Machine-learning estimates, not calculations

SiGe, ordered as zinc blende (the real alloy is random), nearest-neighbour pair of a single S atom replacing Si and one Be atom in an interstitial position / surrogate HSE06 / binding energy when E_F lies at mid-gap 0.59 eV
zinc-blende ZnSe, lithium on the zinc site next to substitutional phosphorus on the selenium sublattice / ML-predicted HSE06 (remark: shallow levels aren't counted) / -1/-2 thermodynamic level (from VBM) 1.08 eV
diamond cubic Si (space group Fd-3m), Se on Si's site next to interstitial vanadium (V, which isn't a vacancy) / ML-estimated HSE06 (remark: shallow levels aren't counted) / charge-state transition level (0/+) referenced to the VBM 0.97 eV
quartz (SiO2) (space group P3221), nearest-neighbour configuration of the Cu interstitial and C at an interstitial site / ML-estimated HSE06 / binding energy (positive if they attract) (C_i(-2) + Cu_i(+1) → C_i–Cu_i(-1)) 4.06 eV
2H-WS2 (space group P63/mmc), B_W-Mo_W pair / surrogate HSE06 / complex binding energy for total charge -2 -0.07 eV
zinc-blende InP, Si in place of one P atom next to an extra, interstitial N atom / estimated HSE06 (remark: shallow levels aren't counted) / +3/0 ionization level above the VBM 0.03 eV
C (space group Fd-3m), N_C substitutional defect adjacent to Cu at an interstitial site / ML-predicted HSE06 (remark: shallow levels aren't counted) / 0/-1 level below the conduction band minimum 0.2 eV
rock-salt MgO, F on the O site next to a Fe_i interstitial / ML-estimated HSE06 / equilibrium binding energy at the valence band's top -1.4 eV
zircon, ZrSiO4, N on O's site next to interstitial Fe / estimated HSE06 / binding energy (positive if they attract) (N_O(+1) + Fe_i(+2) → N_O–Fe_i(+3)) 0.88 eV
rutile GeO2, B occupying one Ge site and K at an interstitial site side by side / estimated HSE06 / defect-pair binding energy for B_Ge(-1) + K_i(+1) → B_Ge–K_i(0) 0.93 eV
hexagonal La2O3, substitutional Li on the La site as a nearest neighbour of one Sc atom in place of a host La atom / ML-estimated HSE06 (remark: shallow levels aren't counted) / +1/0 level relative to the VBM 0.66 eV
Si3N4 (space group P63/m), Fe in interstitial configuration [+2], β-phase / ML-estimated HSE06 / long-range migration barrier 0.4 eV
zinc-blende CdTe (space group F-43m), complex of interstitial Cu and interstitial Fe / estimated HSE06 / binding energy (positive if they attract) (Cu_i(+1) + Fe_i(+2) → Cu_i–Fe_i(+3)) -0.44 eV
Ge-I, As on Ge's site next to Se on Ge's site / estimated HSE06 / binding energy of the complex formed via As_Ge(+1) + Se_Ge(+2) + 2 e⁻ → As_Ge–Se_Ge(+1) 0.42 eV
Hf0.5Zr0.5O2 in hafnia's polar orthorhombic form, with Hf and Zr in alternate (001) planes, Sc_Hf substitutional defect as a nearest neighbour of Ge occupying one Zr site / ML-predicted HSE06 / reaction energy gain for Ge_Zr(0) + Sc_Hf(0) → Ge_Zr–Sc_Hf(0) 0.34 eV
wurtzite GaN, extra, interstitial Ni atom beside a vacancy on the N site / estimated HSE06 / binding energy (positive if they attract) (v_N(+1) + Ni_i(0) → v_N–Ni_i(+1)) 0.97 eV
HfSiO4, +2 state of interstitial Co atoms, zircon-type / estimated HSE06 / hopping barrier for long-range diffusion 0.59 eV
Ga2O3, Co_int [+2], β-phase / surrogate r2SCAN / migration barrier 0.37 eV
LaAlO3 (space group R-3c), Fe migration by the interstitial mechanism, rhombohedral, charge 0 / surrogate r2SCAN / diffusion barrier 1.34 eV
θ-Al2O3, Cu interstitial beside a vacancy on the Al site / estimated HSE06 (remark: shallow levels aren't counted) / position of the +1/0 level above the VBM 0.8 eV
wurtzite ZnO (space group P63mc), In_Zn substitutional defect with N at an interstitial site as its nearest neighbour / ML-HSE06 (remark: shallow levels aren't counted) / (+1/0) level measured from the valence band maximum 1.07 eV
3C-SiC, complex of aluminum substituting for silicon and a Na_i interstitial / estimated HSE06 / complex binding energy with E_F at the conduction band's bottom 0.65 eV
MoS2, interstitially diffusing W in charge state +6, bulk 2H / ML-estimated HSE06 / migration enthalpy 1.58 eV
cubic Y2O3 (space group Ia-3), Zr at a site normally held by Y next to a single As atom replacing O / estimated HSE06 (remark: shallow levels aren't counted) / E(+3/+2) − E_VBM 1.66 eV